Estimates for ideal, clean interfaces

Within estimated r2SCAN+rVV10, Fdd2 Y3Ge5(011) on P4/mmm TiAl(101) is found to have an interface separation energy of 2.55 J/m².
Within estimated r2SCAN+rVV10, tetragonal FePt(101) on an orthorhombic Cu$_2$GeTe$_3$(121) substrate is found to have an interface separation energy of 1.95 J/m².
Fe(110) in contact with MoSi-ended Mo$_3$Si(001) was studied in estimated r2SCAN+rVV10 (remark: this method has passed no lab check, and failed one on pairs that react), where its work of interfacial separation per unit area equals 4.52 J/m².
Bi(0001) in contact with Si$_2$N$_2$O(110) was studied in estimated r2SCAN+rVV10 (remark: this method failed its lab check), where its work of interfacial separation per unit area equals 0.51 J/m².
Within estimated r2SCAN+rVV10, Fm-3m LaSb(100) on Fm-3m Pb(100) is found to have an interface separation energy of 0.83 J/m².
L12 HfIr$_3$(111) on a cubic AlAs(110) substrate was studied in estimated r2SCAN+rVV10 (remark: this method failed a lab check: work of separation), where its interface separation energy equals 2.92 J/m².
Pm-3m TbMg(111) on F-43m SiC(111)B was studied in estimated r2SCAN+rVV10 (remark: this method failed a lab check: work of separation), where its interface separation energy equals 3.72 J/m².
Within estimated r2SCAN+rVV10, fcc Cu(111) on a scheelite-type ZrGeO$_4$(103) substrate (remark: this method failed a lab check: work of separation) is found to have an interface separation energy of 1.4 J/m².